Learned estimates of DFT results for real and hypothetical materials (not first-principles results)

At the ML-DFT-HSE06 level, the (3-1-24) surface plane of CsTi2SbO6 [R3] (from the bulk band edges) shows an IP of 5.94 eV.

At the ML-r²SCAN+U+rVV10 level, the (110) surface of Fr3CoBr5 [I4/mcm] (from the bulk band edges) shows an IP of 5.98 eV.

At the ML-r²SCAN+rVV10 level, the (201) surface plane of CuC2SeSN2 [P1] (from the bulk band edges) shows an IP of 5.96 eV.

According to ML-DFT-r2SCAN, the (10-10) surface of SrGa4O7 [P63/m] (from the bulk band edges) has an IP of 6.77 eV.

According to ML-DFT-r2SCAN, the (013) surface plane of ordered FeSe0.5S1.5 [Pm] (from the bulk band edges) has an IP of 5.26 eV.

At the ML-DFT-r2SCAN level, the (31-2) surface plane of Ga6MoW2N12 [C2/m] (from the bulk band edges) shows an IP of 5.66 eV.

According to ML-DFT-HSE06, the (112) surface plane of MgSiN2 [Pna2_1] (from the bulk band edges) has an IP of 6.40 eV.

At the ML-r²SCAN+rVV10 level, the (0001) surface plane of MgIn2O2S2 [R-3m] (from the bulk band edges) shows an IP of 6.79 eV.

At the ML-DFT-HSE06 level, the (112) surface of BiAgZrTe4 [Imma] (from the bulk band edges) shows an IP of 5.15 eV.

According to ML-DFT-HSE06, the (100) surface plane of In26GaP27 [F-43m] (from the bulk band edges) has an IP of 5.13 eV.

At the ML-DFT-r2SCAN level, the (10-2) surface plane of ErMoO4F [P2_1/c] (from the bulk band edges) (remark: 4f levels left out) shows an IP of 8.39 eV.

According to ML-r²SCAN+rVV10, the (010) surface of Tl6CdBr8 [Cm] (from the bulk band edges) has an IP of 5.93 eV.

According to ML-DFT-r2SCAN, the (120) surface plane of CsNaLiAlO3 [Ama2] (from the bulk band edges) has an IP of 3.80 eV.

At the ML-DFT-HSE06 level, the (100) surface plane of AgYO2 [C2/c] (from the bulk band edges) shows an IP of 5.54 eV.

At the ML-DFT-HSE06 level, the (011) surface of Li6O2(O2) [P21/c] (from the bulk band edges) shows an IP of 4.54 eV.

At the ML-r²SCAN+rVV10 level, the (001) surface plane of Cu2HgSiTe4 [Pnma] (from the bulk band edges) shows an IP of 4.64 eV.

At the ML-r²SCAN+rVV10 level, the (101) surface plane of RbCdCl3 [Pnma] (from the bulk band edges) shows an IP of 7.41 eV.

According to ML-DFT-r2SCAN, the (10-11) surface plane of Rb2Pb(OH)6 [R-3] (from the bulk band edges) has an IP of 5.83 eV.

At the ML-DFT-HSE06 level, the (20-1) surface plane of BaMg3Si4O12 [C2] (from the bulk band edges) shows an IP of 7.90 eV.

At the ML-DFT-HSE06 level, the (11-20) surface of BaPbTi2O6 [P63mc] (from the bulk band edges) shows an IP of 6.40 eV.

According to ML-DFT-HSE06, the (001) surface plane of Rb3MnF5 [I4/mcm] (from the bulk band edges) has an IP of 5.23 eV.

At the ML-DFT-r2SCAN level, the (001) surface plane of HfO2 [P2_1/c] (from the bulk band edges) shows an IP of 7.73 eV.

According to ML-DFT-r2SCAN, the (10-10) surface plane of SrSiO3 [P6_3] (from the bulk band edges) has an IP of 6.15 eV.

At the ML-DFT-r2SCAN level, the (010) surface plane of V2Te2O9 [Cc] (from the bulk band edges) shows an IP of 8.25 eV.